amorphous Hf0.7Si0.3O2 on InAlAs2 by ML-r²SCAN with hybrid band edges (remark: a learned potential made the glass; this method failed a lab check) -> electron barrier 2.20 eV